Predictions of a model fitted to DFT for materials that may not exist (not simulated directly)

formula & symmetry & method & phonon-limited resistivity at 300 K [μΩ cm] \\
\hline
In$_{2}$Sr$_{5}$As & No. 140 & ML-r²SCAN & 111 \\
Ti$_{15}$Si$_{4}$Sn$_{3}$As$_{2}$ & No. 140 & ML-r²SCAN & 88 \\
Cl6 H42 Ni7 Rh1 V16 & P6$_3$mc & ML-r²SCAN & 115 \\
Ni$_{3}$Sc$_{6}$As$_{2}$P & No. 139 & ML-r²SCAN & 54 \\
Pt$_{9}$FeIn$_{2}$Ti & No. 216 & ML-r²SCAN & 43.9 \\
Sn$_{14}$Mg$_{3}$Ba$_{7}$ & No. 62 & ML-r²SCAN & 159 \\
Pd$_{6}$YTb & No. 123 & ML-r²SCAN & 8.8 \\
milotaite (PdSbSe) & - & ML-r²SCAN & 40.5 \\
ZnMgSc$_{3}$ & No. 6 & ML-r²SCAN & 102 \\
AuPd$_{2}$InY$_{6}$ & No. 71 & ML-r²SCAN & 115 \\
CuSe$_{2}$ & No. 58 & ML-r²SCAN & 30.3 \\
SiPd & No. 221 & ML-PBEsol & 21.1 \\